compound & space group & system & method & remark & result \\
\hline
ordered Na$_{0.5}$K$_{0.5}$Zn$_4$SbSe$_3$O$_{16}$ & P2 & - & ML-DFT-r2SCAN & - & formation energy -1.20 eV per atom \\
ordered Zr$_{0.25}$Ti$_{0.75}$H$_2$WN$_4$ & P$\bar{1}$ & - & ML-r2SCAN+rVV10 & - & bulk modulus 61 GPa \\
Cs$_2$FeF$_6$ & Fm$\bar{3}$m & - & ML-r2SCAN+U & - & shear modulus 6.9 GPa \\
MgMnCrCo$_6$Si$_{10}$ & F$\bar{4}$3m & - & ML-DFT-r2SCAN & - & plasma frequency 2.76 eV \\
(100)-oriented Mn$_2$Al$_3$Si surface & Fd$\bar{3}$m & - & ML-DFT-r2SCAN & - & adsorption energy of N by r2SCAN -1.13 eV \\
carbon in rhodium at 700 K & - & - & ML-DFT-r2SCAN & - & free energy of segregation to grain boundaries -0.74 eV \\
Ge5In2 & I4/mmm & - & ML-r2SCAN+rVV10 & - & shear modulus 26.8 GPa \\
Sc$_3$Ga$_3$Au & P$\bar{3}$m1 & - & ML-DFT-PBEsol & - & resistivity at 300 K 68 μΩ cm \\
YNi$_3$/GaAs (110) metal-semiconductor junction & - & - & ML-DFT-r2SCAN & - & interface energy -0.24 J/m² \\
double perovskite NaLa$_2$TaO$_6$ & - & - & ML-DFT-r2SCAN & - & electronic permittivity 4.19 \\
ScTiPt$_2$ & Cmcm & - & ML-DFT-r2SCAN & - & predicted band gap 0.00 eV \\
Ba$_6$Ti$_6$GaN$_{13}$ & P6$_3$/mcm & - & ML-DFT-r2SCAN & - & mean electron effective mass 0.79 electron masses \\
CuAuGa$_2$ & Imm2 & - & ML-DFT-r2SCAN & - & plasma frequency 6.83 eV \\
AgInSe$_2$O$_8$ & P2/c & interstitial O & ML-DFT-HSE06 & further charges may be stable & transition level above valence band (+1/0) 0.96 eV \\
Ag$_2$BiZnO$_6$ & I4/mmm & - & ML-DFT-r2SCAN & - & shear modulus 39.8 GPa \\
cadmium bromide & P2$_1$/c & 300 K & ML-r2SCAN+rVV10 & - & isotopically pure lattice thermal conductivity 0.58 W/(m K) \\